Every entry in this file is a machine-learned estimate of what the listed functional would return, not a calculated or measured result. Some random noise has been added.

We consider a film of Cr(110) on LaOBr(001) (matlockite structure) with an amount of C equivalent to 0.56 ML at the interface (remark: this method failed a lab check: a work of adhesion's change between two substrates), for which the ML-predicted r2SCAN+rVV10 relaxed separation work (lower of the values for leaving the impurity on the film or on the substrate) is about 0.38 J/m².
Next is Bi(0001) on Ta2C(01-12) (anti-CdI2 structure) with 5.9 atoms/nm² of H between them (remark: not checked against measurements), where ML-predicted r2SCAN puts the relaxed work of adhesion at 0.6 J/m².
Note that the ML-predicted r2SCAN+rVV10 relaxed work of separation for a layer of Fe(110) on a substrate of caesium chloride-type RuSi(110) with 12.5 atoms/nm² of S sandwiched between them (remark: this method has passed no lab check, and failed one on pairs that react) is about 1.04 J/m2.
ML-predicted r2SCAN+rVV10 predicts the relaxed interfacial work of separation for the CuZn(110)/fluorite-type CoSi2(111) stack with Cl at a coverage of 0.31 ML between the layers (remark: this method has passed no lab check, and failed one on pairs that react) to be 0.6 J/m².
With ML-predicted r2SCAN+rVV10, the relaxed separation energy per unit area for the Ru(0001)/C-ended W2C(110) (ζ-Fe2N structure) boundary decorated with a sheet density of 7.5e14 F atoms per cm² (remark: this method has passed no lab check, and failed one on pairs that react) is 0.9 J/m2.
The work of adhesion (energy per area to part the interface into relaxed surfaces, leaving the impurity where the energy is lower) obtained with ML-predicted r2SCAN for B-ended aluminium diboride-type MgB2(0001) covered first with 8.8e14 Mn atoms per square centimetre and then with Mg(0001) (remark: not checked against measurements) is about 2.8 J/m2.
For Pt(111)/CeO2(111) (fluorite structure) with an amount of S equivalent to 1/2 ML between film and substrate (remark: not checked against measurements), the work of adhesion (energy per area to part the interface into relaxed surfaces, leaving the impurity where the energy is lower) at the ML-predicted r2SCAN level of theory is about 0.0 J/m2.
For Sn(100) in contact with rhenium diboride-type ReB2(11-20) across an interface containing 1.2e15 atoms/cm² of S (remark: this method has passed no lab check, and failed one on pairs that react), the work of separation expected from ML-predicted r2SCAN+rVV10 is about 0.58 J/m2.
Here the interfacial work of separation for Cu(111)/BaO-ended BaZrO3(001) (cubic perovskite structure) with 7.6e14 atoms/cm² of F between film and substrate (remark: not checked against measurements) is given by ML-predicted r2SCAN as 1.1 J/m².
When the interface between Cr(110) and fluorite-type SrF2(111) containing C at an areal density of 7.0 nm^-2 (remark: not checked against measurements) is treated with ML-predicted r2SCAN, the relaxed adhesion energy (work per area to split the interface, minimized over which surface keeps the impurity) is 0.3 J/m2.
ML-predicted r2SCAN+rVV10 predicts the work of adhesion (energy per area to part the interface into relaxed surfaces, leaving the impurity where the energy is lower) for the Ag(111)-on-W-ended WC(0001) (tungsten carbide structure) interface carrying B at a dose of 3.9e14 cm^-2 (remark: this method has passed no lab check, and failed one on pairs that react) to be 3.02 J/m2.
Within ML-predicted r2SCAN+rVV10, the work of separation (relaxed, with the impurity staying on whichever surface gives the lower energy) for Ca(111) on Al-ended 211 MAX-type Ti2AlC(0001) with B at a coverage of 1.43 ML between them (remark: this method has passed no lab check, and failed one on pairs that react) comes to 1.53 J/m².
The short answer is that the ML-predicted r2SCAN+rVV10 work of separation (relaxed separated slabs minus the joined interface, per unit area, with the impurity on its preferred side) for the Au(001)/CaMoO4(001) (scheelite structure) interface after the addition of 2.8 H atoms per square nanometre (remark: this method failed a lab check: a work of adhesion's change between two substrates) is 0.5 J/m2.
The predicted relaxed separation work for Pb(001) on RhSi(110) (FeSi structure) with 7.0e14 atoms/cm² of Cl where the two meet (remark: this method has passed no lab check, and failed one on pairs that react), using ML-predicted r2SCAN+rVV10, is 0.8 J/m².
